Rough figures, taken from calculations and perturbed at random.

Question: For vacancy-mediated Cl diffusion on the Te sublattice in zincblende ZnTe (triply positive) (remark: The guest and the vacancy have formal charges of one sign, so they may repel, and be kept together only by the definition; The lowest form's or the saddle's largest moves, in the smaller cell and then in HSE06, add up to over 0.8 Å, so HSE06's value is less sure), what is the peak energy of the highest guest-atom jump in approximate DFT-HSE06? Answer: 0.50 eV.
The entry for Be_Ga-Te_As in zincblende GaAs (F-43m) records the approximate DFT-r2SCAN lowest total energy found for defects 4.7 Å apart minus that of the nearest pair in the 0 charge state as 0.3 eV.
If approximate DFT-r2SCAN is used for F in Al at 800 K, the resulting segregation energy at the most favorable site is -0.4 eV.
Our approximate DFT-r2SCAN estimate of the segregation energy at the most favorable site for Pb-doped Mo at 650 K is -1.97 eV.
According to approximate r2SCAN with HSE06 band edges, the Schottky barrier Φp for Lu on InAlAs2(001) (remark: this method failed a lab check: a barrier's change between two contacts on one III–V crystal; this method failed a lab check: a barrier's change between two nitrides or other such compounds on Si or Ge) equals 1.47 eV.
The entry for Ge_Si-Cu_i in diamond cubic Si (Fd-3m) records the approximate DFT-HSE06 Eb (positive means attraction) for neutral defects as about -0.06 eV.
Density functional theory with approximate DFT-HSE06 puts the (−1/+1) defect level below the bottom of the conduction band for N on O's site next to Zn on In's site in bixbyite In2O3 (Ia-3) at about 0.3 eV.
Based on approximate DFT-r2SCAN, the Eb (positive means attraction) for Ge_Zr× + N_O• → (Ge_Zr-N_O)• for Ge_Zr-N_O in m-ZrO2 is estimated at about 0.86 eV.
With the approximate HSE06 + spin-orbit coupling functional, the valence band offset (In0.4375Ga0.5625As0.0625P0.9375 relative to Al0.875Ga0.125As) for the In0.4375Ga0.5625As0.0625P0.9375/Ga0.125Al0.875As interface grown on GaAs(001) works out to about 0.15 eV.
Entry for the Mg-for-Al or Mg-for-Ga substitution at the heterointerface of Al0.25Ga0.75N on (0001)-oriented GaN (2.85×10¹⁴ per cm²): approximate DFT-r2SCAN interface segregation energy with respect to a bulk-like site in GaN = -0.06 eV.
The approximate DFT-HSE06 value of the Em (3D) for Ga_i migration in zincblende ZnS (singly positive) is about 0.47 eV.
For the interface of In0.5Al0.5As on InP(001), approximate DFT-r2SCAN gives the conduction band offset (In0.5Al0.5As relative to InP) as 0.3 eV.
The approximate DFT-r2SCAN functional places the grain boundary segregation free energy for Cu-doped Co at 650 K at -0.24 eV.
With approximate DFT-r2SCAN, the peak energy of the highest guest-atom jump for vacancy-mediated Sc diffusion on the Ga sublattice in zincblende GaAs (triply negative) is 0.25 eV.
The entry for Ga_As-V_As in ZB GaAs (remark: Ga_As–v_As(-3) can rearrange into a lower defect; Ga_As–v_As can rearrange into a lower defect; v_As can rearrange into a lower defect) records the approximate DFT-HSE06 Eb (positive means attraction) for n-type limit, EF = Ec as about 0.17 eV.
For the energy of segregation per defect of a Mo Σ13(510) GB with O substituted for Mo at the open site, approximate r2SCAN (VASP, on a learned potential's structure, cutoff ev: 450, mesh ang: 32, semicore: True) yields about -0.85 eV.
The short answer is that the approximate PBE0 (−2/−1) defect level above the top of the valence band for La_Al-Ti_Al in α-Al2O3 is 8.62 eV.
Going by approximate DFT-r2SCAN, the segregation energy at the most favorable site for H-doped Ir at 550 K should be -0.88 eV.
